formula & symmetry & method & remark & result \\
\hline
amorphous niobium-silicon-antimony-tellurium (10 at.% Nb, 6 at.% Si, 8 at.% Sb and 76 at.% Te) & - & ML-r2SCAN+rVV10 & a learned potential made the glass & mass density ρ$_{m}$ 5.4 g/cm³ \\
monoclinic UYC$_{2}$ & C2/m, monoclinic & ML-r2SCAN, quasi-harmonic to first order & - & mean linear thermal expansion coefficient at room temperature from r2SCAN 7 10⁻⁶/K \\